Estimates, from a fitted model

For each compound: ML-estimated energy gap [eV]; ML-estimated thermal conductivity [W/m·K]; ML-estimated formation enthalpy [eV/atom]; ML-estimated Debye temperature [K]
SnInSe2: 0.86 3.0 -0.49 181
NdTa0.47Nb0.53O4: 4.41 2.2 -3.48 415
LiBiSeO (space group P4/nmm): 1.04 1.1 -1.19 235
C0.2O4Si0.8Sr2: 6.29 1.5 -3.27 433
Sr0.95Ca0.05MgGe2O6: 5.30 3.4 -2.59 467
Cd0.5Eu0.2In2.05Ag0.25Te4: 0.79 0.74 -0.50 154
RbSmZnSe3 (space group Cmcm, orthorhombic): 2.46 1.1 -1.60 189
RuSe2O8: 1.99 4.4 -0.75 278
Sr2Lu4OsS10: 1.38 1.3 -1.97 257
BaIr0.7Ru0.3O3: 0.21 1.7 -1.94 304
AlFeMgO4: 2.51 8 -2.75 719
Pr3V2Fe3O14: 1.78 2.6 -2.72 410
YbSiBiO5 (space group Pbca, orthorhombic): 3.61 2.8 -2.85 380
Rb6S55As12Se6: 2.24 1.0 -0.29 189
Ca3Cu2Cl1.6Br0.4O4: 1.48 3.6 -2.27 370
Ag0.02Cu0.98InGeS4: 2.20 1.9 -0.57 268
BaZnS2: 3.40 1.4 -1.73 280
SbTeN: 0.72 3.5 0.18 202
Hg3Nd0.2Sm0.8BrO4: 2.38 1.1 -1.44 186
Ca2YFe3O8: 1.97 4.1 -2.61 532
Fe3S1.8Se0.2C9O9: 3.21 4.0 -0.72 300
NaZnC3N3: 6.32 2.5 -0.02 201
NaAlW2O8 (sodium aluminum double tungstate): 4.22 2.3 -2.50 394
BaSrNiWO6: 3.13 2.6 -2.62 408